Estimated by a model fitted to DFT

* Fm-3m CeO2(110) on P-43m Cu3NbSe4(110): ML-r2SCAN+rVV10 work of interfacial separation 0.9 J/m²